Learned estimates of DFT results for possibly hypothetical materials (not calculations):

[ML-r²SCAN] GaPdZnAl (P4mm): interband ε2 (1.5 eV) = 38.8
[ML-r²SCAN] Mg8Ga28CuIr3 (P6_3/mcm): interband ε2 (1.5 eV) = 49.6